Estimates, from a fitted model

The room-temperature ML-estimated melting point T_m for Cs₆Tb₂ZnCl₁₄ is approximately 1075 K.